Learned estimates of DFT results (not first-principles results):

When B8H5ClN2O6 in P-1, no. 2 is calculated with ML-r2SCAN, the r²SCAN bandgap excluding SOC is 5.22 eV.
When ZrSc2O5 in Cmc21, no. 36 is calculated with ML-r2SCAN, the r²SCAN bandgap excluding SOC is 4.90 eV.
When H22C22N5ClO4 in P21, no. 4 is calculated with ML-r2SCAN, the r²SCAN bandgap excluding SOC is 2.78 eV.
We ran ML-r2SCAN on InN3O9 in Cc, no. 9 and found that its r²SCAN bandgap excluding SOC is 3.84 eV.
When Sr2GeP2 in P21/c, no. 14 is calculated with ML-r2SCAN, the r²SCAN bandgap excluding SOC is 0.81 eV.
We ran ML-r2SCAN on C7H9AlO9Se in I-42d, no. 122 and found that its r²SCAN bandgap excluding SOC is 4.13 eV.
When C5H5ClN4 in Cmce, no. 64 is calculated with ML-r2SCAN, the r²SCAN bandgap excluding SOC is 3.03 eV.
We ran ML-r2SCAN on Y2CO in I-42d, no. 122 and found that its r²SCAN bandgap excluding SOC is 0.61 eV.
We ran ML-r2SCAN on RuNa2F6 in P321, no. 150 and found that its r²SCAN bandgap excluding SOC is 0.99 eV.
We ran ML-r2SCAN on BeCdTe2 in Cm, no. 8 and found that its r²SCAN bandgap excluding SOC is 2.07 eV.
We ran ML-r2SCAN on ZrLa3Cs3S8 in I4mm, no. 107 and found that its r²SCAN bandgap excluding SOC is 2.25 eV.
We ran ML-r2SCAN on Be8Na6O11 in P-1, no. 2 and found that its r²SCAN bandgap excluding SOC is 4.31 eV.
We ran ML-r2SCAN on Ga2AgH16C21N5 in P-1, no. 2 and found that its r²SCAN bandgap excluding SOC is 2.72 eV.
We ran ML-r2SCAN on BiY2Na3Se6 in C2/m, no. 12 and found that its r²SCAN bandgap excluding SOC is 2.76 eV.
When Ca2SrBaGe2 in R3m, no. 160 is calculated with ML-r2SCAN, the r²SCAN bandgap excluding SOC is 0.65 eV.
When CeCaLi2S4 in P2/m, no. 10 is calculated with ML-r2SCAN, the r²SCAN bandgap excluding SOC is 1.16 eV.
When Cs2MgO2 in Immm is calculated with ML-r2SCAN, the r²SCAN bandgap excluding SOC is 2.84 eV.
We ran ML-r2SCAN on C24H22K2O12P4 in P-1, no. 2 and found that its r²SCAN bandgap excluding SOC is 3.10 eV.
We ran ML-r2SCAN on NbO5As in P21/c, no. 14 and found that its r²SCAN bandgap excluding SOC is 3.64 eV.
When SnAgCl5 in P-43m, no. 215 is calculated with ML-r2SCAN, the r²SCAN bandgap excluding SOC is 1.63 eV.
When Zr2ON2 in I4/mmm, no. 139 is calculated with ML-r2SCAN, the r²SCAN bandgap excluding SOC is 1.97 eV.
We ran ML-r2SCAN on Zr5YO12 in P1, no. 1 and found that its r²SCAN bandgap excluding SOC is 1.08 eV.
We ran ML-r2SCAN on ZrSr4N4 in P-1, no. 2 and found that its r²SCAN bandgap excluding SOC is 1.36 eV.
We ran ML-r2SCAN on FrTl2AlSe3 in P21/m and found that its r²SCAN bandgap excluding SOC is 1.98 eV.
When SnCa2K4Ge in Amm2, no. 38 is calculated with ML-r2SCAN, the r²SCAN bandgap excluding SOC is 0.46 eV.
We ran ML-r2SCAN on Na2CaPbO4 in P2/m and found that its r²SCAN bandgap excluding SOC is 1.62 eV.
When MnSeCl in C2/m, no. 12 is calculated with ML-r2SCAN, the r²SCAN bandgap excluding SOC is 0.35 eV.
We ran ML-r2SCAN on C5H3AgO3 in P21/c, no. 14 and found that its r²SCAN bandgap excluding SOC is 2.72 eV.
When Ti2Sr2BaO7 in I4/mmm, no. 139 is calculated with ML-r2SCAN, the r²SCAN bandgap excluding SOC is 2.30 eV.
We ran ML-r2SCAN on CdRb6Br8 in Fm-3m, no. 225 and found that its r²SCAN bandgap excluding SOC is 4.01 eV.
When Cs2CeB2O6 in R-3m, no. 166 is calculated with ML-r2SCAN, the r²SCAN bandgap excluding SOC is 1.60 eV.
When Ca2SiO4 in Fddd is calculated with ML-r2SCAN, the r²SCAN bandgap excluding SOC is 4.81 eV.